Predictions of a model fitted to DFT for known or invented materials (not simulated directly)

Task: estimate the ML-DFT-r2SCAN result for W3Ta/a-Al2O3, with 7 interfacial O atoms per nm² (remark: a learned potential made the glass; this method failed a lab check).
Answer: effective work function 4.67 eV

Task: estimate the ML-DFT-r2SCAN result for BaSrSeO5 (Pnma).
Answer: modulus of rigidity (G) 36.7 GPa

Q: What does ML-r2SCAN with HSE06 band edges give for Li substituting for Mg (Li_Mg) in magnesium mercury sulfide Mg2HgS3 (Fdd2) (remark: further charges may be stable)?
A: The (0/-1) CTL above the VBM is 0.69 eV.

Q: What does ML-DFT-r2SCAN give for the (061) surface of BaPdAs2 (Cmcm)?
A: The work function φ is 3.59 eV.

Task: estimate the ML-r2SCAN+U and HSE06 result for MnIn(PO4)2 (C2/m).
Answer: total (electronic + ionic) dielectric constant 9.2

Task: estimate the ML-DFT-HSE06 result for C substituting for Se (C_Se) in lithium selenide Li2Se (C2/m) (remark: further charges may be stable).
Answer: (+1/0) CTL above the VBM 1.49 eV

Task: estimate the ML-r2SCAN+rVV10 result for amorphous Hf80Ge10Ta6Si4 oxide (remark: a learned potential made the glass).
Answer: formation energy -3.46 eV/atom

Task: estimate the ML-DFT-HSE06 result for SrIn2Ge (P4/mmm).
Answer: predicted energy gap 0.00 eV

Task: estimate the ML-DFT-r2SCAN result for HfLa/a-HfO2 (remark: a learned potential made the glass; this method failed a lab check).
Answer: effective work function 3.30 eV

Q: What does ML-DFT-r2SCAN give for Ag4MgFe2TiO8 (C2/m)?
A: The heat of formation is -1.59 eV/atom.

Task: estimate the ML-r2SCAN+rVV10 with HSE06 band edges result for ML ZrS3/Cu(100) (remark: this method failed a lab check).
Answer: Schottky barrier height for electrons 0.25 eV

Task: estimate the ML-r2SCAN+rVV10 result for a-Ga34Ge27Sr39 (remark: a learned potential made the glass).
Answer: formation energy -0.40 eV/atom

Q: What does ML-DFT-HSE06 give for Mn(SH)Br (P3m1)?
A: The predicted energy gap is 3.54 eV.

Q: What does ML-r2SCAN+rVV10 with HSE06 band edges give for Fm-3m MgS(100) on P4/nmm TmOI(001) (remark: 4f levels left out)?
A: The valence band offset of MgS with respect to TmOI is 0.89 eV.

Task: estimate the ML-DFT-r2SCAN result for La3Zr2Cu4 (P42/mnm).
Answer: plasma energy 2.41 eV

Task: estimate the ML-r2SCAN+rVV10 result for Pnma YCuS2(100) on Pm-3m Cu3Au(100) (remark: this method failed a lab check).
Answer: work of separation W_sep 1.53 J/m²

Task: estimate the ML-r2SCAN+rVV10 result for a film of Ag(110) on RbYS2(10-14) (remark: this method failed a lab check).
Answer: work of separation W_sep 0.81 J/m²

Task: estimate the ML-r2SCAN+rVV10 with HSE06 band edges result for ML InSe/Rh(110) (remark: this method failed a lab check).
Answer: Schottky barrier height for electrons 0.70 eV

Task: estimate the ML-DFT-r2SCAN result for MnPt4Zn3 (I4/mmm).
Answer: modulus of rigidity (G) 76 GPa

Task: estimate the ML-r2SCAN+rVV10 result for amorphous Zr59Hf21Co20 oxide (remark: a learned potential made the glass).
Answer: Young's modulus E 136 GPa

Q: What does ML-r2SCAN+rVV10 give for melt-quenched amorphous Zn0.37Sn0.36Al0.27O1.495 (remark: a learned potential made the glass)?
A: The Young's modulus E is 124 GPa.

Task: estimate the ML-RPBE result for Y10AuP5S4 (101) (P4/mmm).
Answer: C adsorption energy (RPBE) 3.09 eV

Task: estimate the ML model of the study of a defect (r2SCAN+rVV10, against HSE06's band edges) result for interstitial H in B2AsP (I-42d) (remark: further charges may be stable).
Answer: defect formation energy at mid-gap under the most favorable growth conditions 3.15 eV

Task: estimate the ML-r2SCAN+rVV10 result for melt-quenched amorphous In0.81Sr0.13Si0.06O1.465 (remark: a learned potential made the glass).
Answer: ρ 6.29 g/cc